ML-r2SCAN meta-GGA gives a neutral As vacancy in SrBaAs [P63/mmc] (As-rich) an energy of formation of 3.81 eV.